# Output of a DFT surrogate for known or invented materials (not simulated directly)

When LiP [P212121] is calculated with ML-HSE06, the electronic permittivity is 8.5.
We ran ML-r²SCAN+rVV10 on the (001) surface of CdSnAs2 [I-42d] and found that its surface energy is 0.77 J/m2.
We ran ML-r²SCAN with HSE06 band edges on TiAl3 on Si(001), with F segregated at the interface (remark: this method failed a lab check) and found that its electron barrier is 0.35 eV.
We ran an ML model of the study of adsorption in HSE06+D4 (starting from r²SCAN's structures) on the (10-1) surface of GaNi2Ge [P2_1/m] and found that its adsorption energy of F by HSE06+D4 is -0.63 eV.